At the ML-r2SCAN level, PdSrF<sub>6</sub> (space group P-31c, no. 163) shows an elastic anisotropy index Aᵁ of 5.3.

At the ML-r2SCAN level, NaLi<sub>2</sub>C<sub>12</sub> (space group P6/mmm, no. 191) shows an elastic anisotropy index Aᵁ of 10.9.